These calculated values have been blurred a little, so none is exact

approximate HSE06 run on cubic Y2O3 [Ia-3], complex of Hf at an Y site and interstitial H finished: transition level above valence band (0/-1) = 5.15 eV